Estimated by a model fitted to DFT

Formula, Symmetry, Case, Theory, Remark, Result
elemental silicon-I, -, Sn–Fe defect pair (Sn_{Si}–Fe_{i}), ML-hybrid DFT (HSE06), shallow levels aren't counted, E(+/0) - E_VBM 0.79 eV
cubic gallium monoarsenide, -, B–N defect pair (B_{Ga}–N_{i}), estimated hybrid DFT (HSE06), shallow levels aren't counted, E(0/-) - E_VBM 0.64 eV
alpha-quartz SiO2, P3221, Ge on Si's site next to Y on Si's site, ML-predicted hybrid DFT (HSE06), shallow levels aren't counted, E(+/0) - E_VBM 0.97 eV
BN, F-43m, Br on N's site next to Hf on B's site, estimated hybrid DFT (HSE06), shallow levels aren't counted, E(0/-) - E_VBM 5.38 eV
α-gallium mononitride, -, C–W defect pair (C_{N}–W_{Ga}), ML-estimated hybrid DFT (HSE06), shallow levels aren't counted, E(2+/+) - E_VBM 1.9 eV
4H-carborundum, P63mc, C–Cu defect pair (C_{Si}–Cu_{C}), ML-hybrid DFT (HSE06), shallow levels aren't counted, E(2+/+) - E_VBM 0.1 eV
monoclinic hafnium zirconate, Pc, "Ge–Si defect pair (Ge_{Zr}–Si_{Hf}), ordered alloy phase", surrogate hybrid DFT (HSE06), shallow levels aren't counted, E(0/2-) - E_VBM 4.15 eV
2H-aluminium nitride, -, Cl–P defect pair (Cl_{N}–P_{Al}), ML-estimated hybrid DFT (HSE06), shallow levels aren't counted, E(4+/2+) - E_VBM 2.3 eV
A-type lanthanum sesquioxide, -, As–F defect pair (As_{O}–F_{O}), surrogate hybrid DFT (HSE06), shallow levels aren't counted, E(0/2-) - E_VBM 4.93 eV
baddeleyite-type hafnium(IV) oxide, -, Si–W defect pair (Si_{O}–W_{Hf}), ML-hybrid DFT (HSE06), shallow levels aren't counted, E(2-/3-) - E_VBM 5.27 eV
bromellite (beryllium monoxide), -, Cl–Se defect pair (Cl_{O}–Se_{O}), ML-estimated hybrid DFT (HSE06), shallow levels aren't counted, E(2+/+) - E_VBM 1.38 eV
alpha-aluminum(III) oxide, R-3c, Li–Zr defect pair (Li_{Al}–Zr_{Al}), ML-estimated hybrid DFT (HSE06), shallow levels aren't counted, E(-/2-) - E_VBM 7.14 eV
beta-gallium sesquioxide, -, As–Ba defect pair (As_{Ga}–Ba_{Ga}), surrogate hybrid DFT (HSE06), shallow levels aren't counted, E(+/-) - E_VBM 3.27 eV
zinc-blende ZnS, F-43m, C on S's site next to interstitial Co, ML-hybrid DFT (HSE06), shallow levels aren't counted, E(+/0) - E_VBM 0.85 eV
antiferrodistortive strontium titanium trioxide, -, Ga–Mn defect pair (Ga_{Sr}–Mn_{i}), surrogate hybrid DFT (HSE06), shallow levels aren't counted, E(4+/3+) - E_VBM 1.56 eV
2H-MoS2, P63/mmc, Cl on S's site next to W on Mo's site, estimated hybrid DFT (HSE06), shallow levels aren't counted, E(+/0) - E_VBM 0.82 eV
zinc-blende gallium monophosphide, F-43m, Te–Be defect pair (Te_{P}–Be_{i}), surrogate hybrid DFT (HSE06), shallow levels aren't counted, E(3+/+) - E_VBM 0.66 eV
diamond-cubic Ge, Fd-3m, "vanadium (V, which isn't a vacancy) on Ge's site next to interstitial Cl", surrogate hybrid DFT (HSE06), shallow levels aren't counted, E(2+/0) - E_VBM 0.02 eV
β-trisilicon tetranitride, P63/m, Ca–Cr defect pair (Ca_{Si}–Cr_{i}), estimated hybrid DFT (HSE06), shallow levels aren't counted, E(-/2-) - E_VBM 4.85 eV
alpha-tin(II) oxide, P4/nmm, Ga–Sc defect pair (Ga_{Sn}–Sc_{Sn}), estimated hybrid DFT (HSE06), shallow levels aren't counted, E(0/2-) - E_VBM 0.52 eV
IGZO (InGaZnO4), P2/m, "complex formed by zinc-site boron and an oxygen monovacancy, alloy in an ordered configuration", estimated hybrid DFT (HSE06), shallow levels aren't counted, E(3+/+) - E_VBM 2.59 eV
rhombohedral perovskite lanthanum aluminium oxide, -, Ti–Cr defect pair (Ti_{La}–Cr_{i}), ML-estimated hybrid DFT (HSE06), shallow levels aren't counted, E(5+/4+) - E_VBM 0.71 eV
zinc-blende SiGe, -, "C–O defect pair (C_{Ge}–O_{Ge}), ordered alloy phase", ML-predicted hybrid DFT (HSE06), shallow levels aren't counted, E(2+/+) - E_VBM 0.18 eV
ZrSiO4, I41/amd, Ti on Zr's site next to Ti on Zr's site, ML-hybrid DFT (HSE06), shallow levels aren't counted, E(+/0) - E_VBM 0.23 eV
monoclinic zirconium(IV) oxide, P21/c, W–Fe defect pair (W_{Zr}–Fe_{i}), surrogate hybrid DFT (HSE06), shallow levels aren't counted, E(2+/+) - E_VBM 3.27 eV
Si2N2O, Cmc21, O on N's site next to Sb on Si's site, ML-predicted hybrid DFT (HSE06), shallow levels aren't counted, E(0/2-) - E_VBM 5.09 eV
CaF2, Fm-3m, vacancy of Ca next to interstitial Co, surrogate hybrid DFT (HSE06), shallow levels aren't counted, E(0/-) - E_VBM 5.15 eV